Task: estimate the ML-HSE06 hybrid DFT result for LiMgAs (P2_1).
Answer: electronic permittivity 7.25

Task: estimate the ML-r2SCAN meta-GGA result for Ni4V2O9 (Cmc2_1).
Answer: electronic permittivity 5.84

Task: estimate the ML-HSE06 hybrid DFT result for Mg2Ge3O8 (P4_332).
Answer: electronic permittivity 3.13

Task: estimate the ML-HSE06 hybrid DFT result for CsHSeO4 (P2_1/c).
Answer: electronic permittivity 2.34

Q: What does ML-r2SCAN meta-GGA give for Li2YPSe4 (R-3m)?
A: The electronic permittivity by r2SCAN is 9.1.

Task: estimate the ML-r2SCAN meta-GGA result for Ca2B10O17 (P-1).
Answer: electronic permittivity 2.58

Q: What does ML-r2SCAN meta-GGA give for Na7O2(PO4) (P4/nnc)?
A: The electronic permittivity by r2SCAN is 2.44.

Task: estimate the ML-r2SCAN meta-GGA result for K3TbSi2O7 (P6_3/mcm).
Answer: electronic permittivity 2.65

Q: What does ML-r2SCAN meta-GGA give for Mo3SClF23 (I4mm)?
A: The electronic permittivity is 2.16.

Q: What does ML-r2SCANh give for SrSc4O7 (P3)?
A: The electronic permittivity is 4.02.

Q: What does ML-r2SCAN and r2SCAN+rVV10 give for NaCa2AcS4 (P2/m)?
A: The electronic permittivity is 4.60.

Task: estimate the ML-r2SCAN meta-GGA result for KCN7 (P2_1/c).
Answer: electronic permittivity 2.52

Task: estimate the ML-r2SCAN meta-GGA result for CoZnGa2Si3PrN8 (Pc).
Answer: electronic permittivity by r2SCAN 6.34

Task: estimate the ML-r2SCAN meta-GGA result for Cs7Sn3Au7 (I-42d).
Answer: electronic permittivity 8.3

Task: estimate the ML-r2SCAN meta-GGA result for Ti2GeO6 (Amm2).
Answer: electronic permittivity by r2SCAN 4.93

Task: estimate the ML-HSE06 hybrid DFT result for C24H26O6S2 (P-1).
Answer: electronic permittivity 2.88

Q: What does ML-HSE06 hybrid DFT give for C8H8ClNO6 (P-1)?
A: The electronic permittivity is 2.77.

Task: estimate the ML-r2SCAN meta-GGA result for SrAl(BO3)F2 (P-62c).
Answer: electronic permittivity 2.54

Task: estimate the ML-HSE06 hybrid DFT result for Sr3MnZr2O9 (P-3m1).
Answer: electronic permittivity 4.64

Q: What does ML-r2SCAN meta-GGA give for CsAsSb (C2/m)?
A: The electronic permittivity by r2SCAN is 7.63.

Task: estimate the ML-r2SCAN meta-GGA result for Nd2BeO4 (C2/m).
Answer: electronic permittivity 3.98

Task: estimate the ML-r2SCANh result for RbAg(NO3)2 (C2/m).
Answer: electronic permittivity 2.48

Q: What does ML-r2SCAN meta-GGA give for Ca4Mg2SbAsP2 (C2)?
A: The electronic permittivity is 7.80.

Task: estimate the ML-r2SCAN meta-GGA result for Ce2Sn2O7 (Fd-3m).
Answer: electronic permittivity by r2SCAN 4.69